{"formula": "Ge₀.₄₃As₀.₂₅Te₀.₃₂ glass", "xc": "ML-r²SCAN+D3", "remark": "a learned potential made the glass", "formation energy [eV/atom]": 0.07}
{"formula": "stack with a mixed oxide of aluminum (50%) and lutetium (50%) between amorphous SiO₂ and amorphous HfO₂ at a coverage of 3.6×10¹⁴ cations/cm²", "xc": "ML-r2SCAN meta-GGA", "remark": "a learned potential made the glass; this method failed a lab check; the HfO2 is largely crystalline", "threshold shift [V]": -0.091}
{"formula": "NbSe₂–WS₂ monolayer interface", "xc": "ML-r²SCAN+rVV10", "unrelaxed work of separation [J/m²]": 0.30}
{"formula": "V₂C(110)/Cr(110) interface", "xc": "ML-r²SCAN+rVV10", "remark": "this method failed a lab check", "work of separation [J/m²]": 4.05}
{"formula": "amorphous P72Ge16Ca12 oxynitride with 33% N", "xc": "ML-r²SCAN with HSE06's shift", "remark": "a learned potential made the glass; this method failed a lab check", "predicted Tauc gap [eV]": 5.08}
{"formula": "CaAu2Zn4", "sg": "Im-3m", "xc": "ML-r2SCAN meta-GGA", "predicted band gap [eV]": 0.00}
{"formula": "HfNF", "sg": "Imma", "case": "at 300 K", "xc": "ML-r²SCAN+rVV10", "isotopically pure lattice thermal conductivity [W/(m K)]": 7.4}
{"formula": "Pb(100)–antimonene monolayer interface", "xc": "ML-r²SCAN+rVV10 with HSE06 band edges", "remark": "this method failed a lab check", "electron barrier [eV]": 0.68}